ML-r2SCAN gives HfSeS (Immm, No. 71) a predicted Eg^SOC of 0.93 eV.